Hf3Al3C5 (0001)/NiSi (111) junction by ML-r²SCAN+rVV10 (remark: this method failed a lab check) → work of separation 3.37 J/m²
Pd2Si (0001)/SrY2O4 (101) junction, fit 2 by ML-r²SCAN+rVV10 (remark: this method failed a lab check) → work of separation 1.40 J/m²
NiSb2 (010)/GaP (111)B junction by ML-r²SCAN+rVV10 (remark: this method failed a lab check) → work of separation 1.22 J/m²
CaSe (100)/InN (0001)B junction, fit 4 by ML-r²SCAN+rVV10 (remark: this method failed a lab check) → work of separation 1.26 J/m²